# Learned estimates of DFT results

[ML-r2SCAN with HSE06's shift] amorphous Ge8As10P4Se78 (remark: a learned potential made the glass; this method failed a lab check): predicted Tauc gap energy E_T = 1.60 eV